Neural-network predictions for materials that may not exist (not first-principles results)

formula, symmetry, method, result
TlPtPS4, I4/mcm, ML-r2SCAN meta-GGA, r2SCAN band gap before spin-orbit correction 1.45 eV
Cu2ZnTeO6, R3, ML-r2SCAN+U and HSE06, frequency of the most intense IR-active phonon 502 1/cm